- single-layer SnSe supported on Fe(110): ML-r²SCAN+rVV10 work of adhesion W_adh for rigid separation 3.1 J/m²